Crystal	Symmetry	Theory	Electron density of states mass [m_e]
AgLa(SO3)2	P21/c	ML-r²SCAN	11.2
Ta3O7F	Pnma	ML-r²SCAN	1.44
C14H10Br2N2	P21/c	ML-r²SCAN+rVV10	6.1
C10H8Br2CdI2N2	P21/c	ML-r²SCAN+rVV10	6.6
CdAu2F8	P21/c	ML-r²SCAN	4.1
Sr2PuRuO6	P21/c	ML-r²SCAN+U	2.46
Ca2As2O7	Imma	ML-r²SCAN	0.37
TlScSeS	R3m	ML-r²SCAN+rVV10	2.58